Machine-learning estimates, not calculations

Compound & Method & Remark & Work of separation [J/m²] \\
\hline
Cmcm ZrTe5(010) on P-3m1 La2O2S(0001) & ML-r2SCAN+rVV10 & this method failed a lab check: work of separation & 0.31 \\
P4/nmm BiOBr(001) on Pnma SrHfO3(010) & ML-r2SCAN+rVV10 & - & 0.56 \\
film of P-6m2 LiPd (10-11) on Imma BaAg2 (011) & ML-r2SCAN+rVV10 & - & 1.49 \\
film of Fm-3m HfB12 (110) on R32 Ni3Se2 (01-12) & ML-r2SCAN+rVV10 & - & 2.27 \\
film of P63/mmc MnAs (10-10) on F-43m ZnSe (110) & ML-r2SCAN+rVV10 & this method failed a lab check: work of separation & 0.42 \\
film of Pm-3m BaSnO3 (110) on I-42d CuAlTe2 (110) & ML-r2SCAN+rVV10 & - & 1.51 \\
Pm-3m SrHg(110) on Fm-3m Al(110) & ML-r2SCAN+rVV10 & - & 1.74 \\
P42/mnm TaO2(110) on I41/a CaMoO4(101) & ML-r2SCAN+rVV10 & this method failed a lab check: work of separation & 1.01 \\